Rough figures, taken from calculations and perturbed at random

Compound	Symmetry	Case	Method	Complex binding energy ((N$_{O}$-Sc$_{Hf}$)$^{+3}$ from N$_{O}^{+4}$ + Sc$_{Hf}^{-1}$, positive = bound) [eV]
ordered Hf$_{0.5}$Zr$_{0.5}$O$_2$	Pc	complex formed by a Sc-for-Hf substitution and a N-for-O substitution (Sc$_{Hf}$–N$_{O}$), ordered mixed crystal	approximate HSE06 hybrid DFT	1.19